At the ML-DFT-r2SCAN level, CrSi/Si (001), with interfacial Ge shows a γ$_{int}$ of 1.67 J m⁻². At the ML-DFT-r2SCAN level, Nb3Pt on Si(001), with segregated Sc shows a γ$_{int}$ of 0.17 J m⁻². At the ML-DFT-r2SCAN level, Au2Bi on GaN(10-10) shows a γ$_{int}$ of 1.16 J m⁻². At the ML-DFT-r2SCAN level, ZrC/SiGe (001) shows a γ$_{int}$ of 0.93 J m⁻². According to ML-DFT-r2SCAN, Yb$_3$Si$_5$/AlN (000$\bar{1}$) has a γ$_{int}$ of 1.83 J m⁻². At the ML-DFT-r2SCAN level, Pt$_2$Te$_3$/InP (001) shows a γ$_{int}$ of 0.58 J m⁻². At the ML-DFT-r2SCAN level, TaGe2 on AlGaSb2(001) shows a γ$_{int}$ of 1.20 J m⁻². According to ML-DFT-r2SCAN, Nb$_2$AlC/β-Ga$_2$O$_3$ (100) has a γ$_{int}$ of -1.27 J m⁻². At the ML-DFT-r2SCAN level, Pd$_3$B/GaAs (001) shows a γ$_{int}$ of 0.50 J m⁻². At the ML-DFT-r2SCAN level, AuGa$_2$/AlN (0001) shows a γ$_{int}$ of 1.67 J m⁻². At the ML-DFT-r2SCAN level, MgPd/GaN (000$\bar{1}$) shows a γ$_{int}$ of 1.52 J m⁻². At the ML-DFT-r2SCAN level, NbIr$_3$/ZnS (110) shows a γ$_{int}$ of 1.67 J m⁻². According to ML-DFT-r2SCAN, Hf$_2$Cu/AlSb (001) has a γ$_{int}$ of 0.46 J m⁻². According to ML-DFT-r2SCAN, AuIn2 on Si(110) has a γ$_{int}$ of 0.91 J m⁻². According to ML-DFT-r2SCAN, TaB/BP (110) has a γ$_{int}$ of 2.50 J m⁻². At the ML-DFT-r2SCAN level, Ti$_3$Ga/Si (110) shows a γ$_{int}$ of -0.01 J m⁻².